Machine-learning estimates, not calculations

When a complex of a Be atom at an interstitial site and interstitial Co in bulk hexagonal BN is calculated with surrogate HSE06 (remark: shallow levels aren't counted), the ε(+3/+1) − E_V is 1.92 eV.

We ran ML-HSE06 on the nearest-neighbour configuration of Mo substituting for In and Re substituting for In in c-In2O3 and found that its binding energy of the pair in charge state +4 is -1.2 eV.

We ran ML-predicted HSE06 on sulfur in place of one nitrogen atom next to a vacant nitrogen site in wurtzite GaN (space group P63mc) (remark: shallow levels aren't counted) and found that its energy of the +1/0 transition above the valence band top is 2.57 eV.

We ran ML-r2SCAN on interstitial Cd carrying total charge +2 in GaP (zinc-blende) and found that its hopping barrier for long-range diffusion is 0.67 eV.

We ran surrogate r2SCAN on mobile interstitial Pt with charge +2 in AlN (space group P63mc) (wurtzite) and found that its diffusion barrier is 1.68 eV.

We ran ML-predicted HSE06 on Pt on Si's site next to interstitial Mn in diamond cubic Si (remark: shallow levels aren't counted) and found that its ε(0/-1) above the valence band maximum is 0.95 eV.

When a nearest-neighbor pair of a Cr_i interstitial and a Co atom at an interstitial site in monoclinic HfO2 is calculated with estimated HSE06, the energy lowering upon pairing, Co_i(+1) + Cr_i(+1) → Co_i–Cr_i(+2) is 0.12 eV.

We ran ML-HSE06 on Sn at a site normally held by Al and W occupying one Al site on neighbouring sites in α-Al2O3 and found that its complex binding energy for total charge -3 is 0.24 eV.

We ran estimated HSE06 on F on O's site next to S on O's site in monoclinic ZrO2 and found that its binding energy, neutral complex from neutral partners is 0.32 eV.

We ran ML-HSE06 on the Li_C-V_Si pair in 4H-SiC (space group P63mc) and found that its binding energy with the Fermi level at mid-gap is 4.3 eV.

When a nearest-neighbor pair of a vacant oxygen site and phosphorus in place of one oxygen atom in bixbyite Y2O3 is calculated with estimated HSE06 (remark: shallow levels aren't counted), the transition level above valence band (+1/0) is 3.83 eV.

When Ni substituting Ga and migrating via a Ga vacancy, q = -4 in β-Ga2O3 is calculated with ML-HSE06, the migration barrier is 1.9 eV.

When a nearest-neighbor pair of a F_O substitution and a Cd atom occupying a Si site in orthorhombic Si2N2O is calculated with ML-predicted HSE06, the binding energy for Cd_Si(0) + F_O(+1) → Cd_Si–F_O(+1) is 1.31 eV.

When an extra K atom between lattice sites and La on the Hf sublattice side by side in Hf0.5Zr0.5O2 in hafnia's polar orthorhombic form, with Hf and Zr in alternate (001) planes is calculated with ML-estimated HSE06, the association energy for La_Hf(0) + K_i(+1) → La_Hf–K_i(+1) is 0.16 eV.

We ran surrogate HSE06 on strontium in place of one silicon atom beside carbon replacing a nitrogen atom in β-Si3N4 and found that its binding energy (positive if they attract) (Fermi level at the conduction band's bottom) is -1.77 eV.

We ran ML-estimated HSE06 on interstitial F next to interstitial N in α-quartz SiO2 (remark: shallow levels aren't counted) and found that its transition level above valence band (-1/-2) is 4.99 eV.

When the first-neighbour pair formed by one In atom in place of a host C atom and one N atom in an interstitial position in diamond is calculated with ML-predicted HSE06, the charge-conserving binding energy for In_C(-1) + N_i(-1) → In_C–N_i(-2) is -0.26 eV.

When the interstitial W atom carrying total charge +6 in MoS2 (space group P63/mmc) (bulk 2H) is calculated with ML-estimated HSE06, the migration barrier is 1.61 eV.

When Br_C–V_C pair in TaC (rock-salt) is calculated with ML-estimated r2SCAN, the diffusion barrier is 3.74 eV.

When the +3 state of interstitially diffusing Cl in HfSiO4 (space group I41/amd) (zircon-type) is calculated with estimated r2SCAN, the long-range migration barrier is 1.16 eV.

We ran estimated HSE06 on one Sn atom in place of a host Ga atom and a single Nb atom replacing Ga on neighbouring sites in zinc-blende GaAs and found that its binding energy of the neutral pair is 0.09 eV.

When a complex of an extra Cu atom between lattice sites and substitutional C on the Zn site at nearest-neighbour separation in zinc-blende ZnS is calculated with estimated HSE06, the binding energy for C_Zn(-2) + Cu_i(+1) → C_Zn–Cu_i(-1) is 2.4 eV.

When sulfur at an oxygen site beside nitrogen in place of one oxygen atom in hexagonal La2O3 (space group P-3m1) is calculated with estimated HSE06, the energy gain upon N_O(+3) + S_O(+4) → N_O–S_O(+7) is 0.77 eV.

We ran estimated HSE06 on the Ba_Zn-Fe_Zn complex in B4 ZnO and found that its binding energy (Fermi level at the valence band's top) is 0.18 eV.

When S_int in charge state -2 in ZnSe (zinc-blende) is calculated with ML-r2SCAN, the activation energy for migration is 1.16 eV.

When the -1 state of diffusing Ga interstitials in fluorite CaF2 is calculated with ML-estimated HSE06, the migration barrier is 0.75 eV.

When a complex of Ba on the In sublattice and a vacancy on the P sublattice at nearest-neighbour separation in zinc-blende InP is calculated with ML-HSE06, the binding energy (positive if they attract) (between neutral defects) is 2.25 eV.